Y2ScTiIr2Pb2 (P2/m); ML-DFT-r2SCAN; transverse elastic wave velocity v_t 1.90 km/s
Sr3Pd4Ga2 (C2/m); ML-DFT-r2SCAN; transverse elastic wave velocity v_t 1.83 km/s
MnTiSnO6 (I41md); ML-r2SCAN+U; transverse elastic wave velocity v_t 4.50 km/s
Sr2Ta3Zn4Ge3Pt2 (P3m1); ML-DFT-r2SCAN; transverse elastic wave velocity v_t 2.17 km/s
Ni2PdGe2 (I4/mmm); ML-DFT-r2SCAN; transverse elastic wave velocity v_t 2.37 km/s
AlVCr2B3 (Pnma); ML-DFT-r2SCAN; transverse elastic wave velocity v_t 5.90 km/s
Ir5Cu4Ga (Amm2); ML-DFT-r2SCAN; transverse elastic wave velocity v_t 2.38 km/s
Ba4CuI6OF3 (P-1); ML-DFT-r2SCAN; transverse elastic wave velocity v_t 1.44 km/s
C4H5CdN2O4P (P21/c); ML-r2SCAN+rVV10; transverse elastic wave velocity v_t 2.17 km/s
Ba8PtIn2 (C2/m); ML-DFT-r2SCAN; transverse elastic wave velocity v_t 1.22 km/s
NbBiH2S2Cl3 (P1); ML-r2SCAN+rVV10; transverse elastic wave velocity v_t 1.62 km/s
ZrNb2WMoO13 (Pm); ML-DFT-r2SCAN; transverse elastic wave velocity v_t 3.11 km/s